Machine-learning estimates, not calculations

At the ML-r²SCAN+rVV10 level, Li(100) on a Ca₂Si(001) substrate (remark: this method failed a lab check: work of separation) shows a work of separation (WoS) of 0.98 J/m².
According to ML-r²SCAN+rVV10, ThRh₃(110) on a Ba₃As₁₄(010) substrate (remark: this method failed a lab check: work of separation) has a work of separation (WoS) of 3.02 J/m².
According to ML-r²SCAN+rVV10, SrPd₅(0001) on a Mo₂B(211) substrate has a work of separation (WoS) of 4.34 J/m².
According to ML-r²SCAN+rVV10, MoSi₂(001) on a ZrB₁₂(100) substrate has a work of separation (WoS) of 3.24 J/m².
According to ML-r²SCAN+rVV10, TaTe₄(100) on a CdTe(100) substrate (remark: this method failed a lab check: work of separation) has a work of separation (WoS) of 0.35 J/m².
According to ML-r²SCAN+rVV10, Sr(001) on WSi2(101) (molybdenum disilicide structure) (remark: this method has passed no lab check, and failed one on pairs that react) has an interfacial cleavage energy of 2.16 J/m².
According to ML-r²SCAN+rVV10, P63/mmc Hf2S(10-10) on P-3m1 Co2AlSi2(11-20) has a work of separation (WoS) of 2.61 J/m².
According to ML-r²SCAN+rVV10, Pr(0001) on a TaSb₂(101̄) substrate has a work of separation (WoS) of 2.08 J/m².
At the ML-r²SCAN+rVV10 level, the interface between Hf(0001) and lithiophosphate-structured Li₃PO₄(010) (remark: this method failed a lab check: a work of adhesion's change between two substrates) shows an interfacial cleavage energy of 0.84 J/m².
At the ML-r²SCAN+rVV10 level, Cu₃Au(100) on a hexagonal MoTe₂(0001) substrate (remark: this method failed a lab check: work of separation) shows a work of separation (WoS) of 1.15 J/m².
According to ML-r²SCAN+rVV10, Cu₂SnTe₃(101) on an In₂Ge₂O₇(010) substrate (remark: this method failed a lab check: work of separation) has a work of separation (WoS) of 1.02 J/m².
At the ML-r²SCAN+rVV10 level, R-3m RbNdS2(10-14) on P-43m Cu3VS4(110) shows a work of separation (WoS) of 0.83 J/m².
According to ML-r²SCAN+rVV10, Ti₈C₅(011̄2) on a BaSnO₃(100) substrate (remark: this method failed a lab check: work of separation) has a work of separation (WoS) of 3.41 J/m².
At the ML-r²SCAN+rVV10 level, Pm-3m FeNi3(100) on Pnma Ni2Si(001) shows a work of separation (WoS) of 4.75 J/m².
At the ML-r²SCAN+rVV10 level, P6/mmm CoSn(0001) on P-3m1 MgO2H2(0001) (remark: this method failed a lab check: work of separation) shows a work of separation (WoS) of 0.45 J/m².
According to ML-r²SCAN+rVV10, ZrB₂(112̄0) on a PdGe(101) substrate has a work of separation (WoS) of 3.2 J/m².
According to ML-r²SCAN+rVV10, ZrC(100) on a V₃Sb(110) substrate has a work of separation (WoS) of 3.79 J/m².
According to ML-r²SCAN+rVV10, Fm-3m ScAs(100) on P-6m2 MoP(10-11) has a work of separation (WoS) of 2.01 J/m².
At the ML-r²SCAN+rVV10 level, NiB(010) on an AcOBr(001) substrate (remark: this method failed a lab check: work of separation) shows a work of separation (WoS) of 0.38 J/m².
At the ML-r²SCAN+rVV10 level, Pt3Sn(111) on CeO2(110) (fluorite structure) (remark: this method failed a lab check: a work of adhesion's change between two substrates) shows an interfacial cleavage energy of 1.11 J/m².
At the ML-r²SCAN+rVV10 level, Pd₃Sn(111) on a LaRhO₃(110) substrate (remark: this method failed a lab check: work of separation) shows a work of separation (WoS) of 1.86 J/m².
According to ML-r²SCAN+rVV10, NbSe₂(0001) on a Hf₂Ge(211) substrate has a work of separation (WoS) of 1.74 J/m².
According to ML-r²SCAN+rVV10, P6/mmm YB2(11-20) on R-3c LaCuO3(01-12) has a work of separation (WoS) of 5.76 J/m².
According to ML-r²SCAN+rVV10, Tl(0001) on N-ended Ta2N(11−21) (ε-Fe2N structure) (remark: this method has passed no lab check, and failed one on pairs that react) has an interfacial cleavage energy of 0.9 J/m².
According to ML-r²SCAN+rVV10, Fm-3m Co2MnSn(111) on Fm-3m Cu(100) has a work of separation (WoS) of 3.35 J/m².
According to ML-r²SCAN+rVV10, Tm(101̄0) on a LuNbO₄(010) substrate (remark: this method failed a lab check: work of separation) has a work of separation (WoS) of 1.8 J/m².
According to ML-r²SCAN+rVV10, Cu₂GeTe₃(010) on a LaInO₃(001) substrate (remark: this method failed a lab check: work of separation) has a work of separation (WoS) of 1.04 J/m².
At the ML-r²SCAN+rVV10 level, CdP₂(010) on a BaBr₂(100) substrate shows a work of separation (WoS) of 0.65 J/m².
At the ML-r²SCAN+rVV10 level, TiAl₃(001) on a KMgF₃(100) substrate (remark: this method failed a lab check: work of separation) shows a work of separation (WoS) of 0.93 J/m².
At the ML-r²SCAN+rVV10 level, ZrSiS(001) on a bcc W(110) substrate shows a work of separation (WoS) of 2.18 J/m².
According to ML-r²SCAN+rVV10, ZrSiSe(001) on a ZnSiN₂(100) substrate (remark: this method failed a lab check: work of separation) has a work of separation (WoS) of 0.54 J/m².
At the ML-r²SCAN+rVV10 level, I41/amd WB(001) on Pm-3m TmIn3(110) shows a work of separation (WoS) of 2.54 J/m².